{"compound": "I4/m Nb₅Se₄(110) contact to C2/c Bi₂Se₃O₁₀(110)", "method": "ML-r2SCAN+rVV10 with HSE06 band edges", "remark": "this method failed a lab check", "hole injection barrier [eV]": 3.73}
{"compound": "MnFe₄B₃", "space_group": "I4/mcm", "method": "ML-DFT-r2SCAN", "elastic constant C33 [GPa]": 388}
{"compound": "Sr2GaIrO6", "space_group": "Fm-3m", "method": "ML-DFT-r2SCAN", "mean acoustic wave velocity [km s⁻¹]": 3.85}
{"compound": "ZnY₂Te₄", "space_group": "Pnma", "method": "ML-r2SCAN+rVV10", "largest phonon frequency in the Brillouin zone [cm^-1]": 215}
{"compound": "LaAl4Cu4TePt6", "space_group": "Pm", "method": "ML-DFT-r2SCAN", "elastic constant C11 [GPa]": 210}
{"compound": "Ti₃Rh₂Au₃", "space_group": "P-62m", "method": "ML-DFT-r2SCAN", "elastic constant C13 [GPa]": 119}
{"compound": "Sc3IrGe2Al3", "space_group": "P-62m", "method": "ML-DFT-r2SCAN", "interband part of Im ε(ω) at a photon energy of 2 eV": 19.1}
{"compound": "interface between Al(001) and Mo-terminated MoC(0001)", "method": "ML-r2SCAN+rVV10", "remark": "this method failed a lab check", "contact angle [degrees]": 0}
{"compound": "Ni7RhS8", "space_group": "P-4", "method": "ML-DFT-r2SCAN", "D_calc [g cm⁻³]": 5.22}
{"compound": "Y₄Al₃Sn₉", "space_group": "Cm", "method": "ML-DFT-r2SCAN", "density of states at the Fermi level [per eV per atom]": 0.337}
{"compound": "In₁₀SnIrRh₁₂", "space_group": "Immm", "method": "ML-DFT-r2SCAN", "width of the hyperbolic region [eV]": 0.000}
{"compound": "CaVNiAs2", "space_group": "I-4m2", "method": "ML-DFT-r2SCAN", "lowest of the three principal unscreened plasma energies [eV]": 1.75}
{"compound": "Hf₁₄Tl₇CrFe₂", "space_group": "Pmmm", "method": "ML-DFT-r2SCAN", "elastic constant C33 [GPa]": 168}
{"compound": "Tc2I3Br3", "space_group": "P-62m", "method": "ML-r2SCAN+rVV10", "cohesive energy per atom [eV atom⁻¹]": 3.09}
{"compound": "Nb3Ni10Sb6As4", "space_group": "P-1", "method": "ML-DFT-r2SCAN", "total solar absorptance of an opaque surface [%]": 42.9}
{"compound": "Ca₃NbZn₂Ir₅Au₄", "space_group": "Amm2", "method": "ML-DFT-r2SCAN", "absorption cross section per particle volume (C_abs/V) for a small sphere immersed in water, 700 to 1350 nm [μm²/μm³]": 4.30}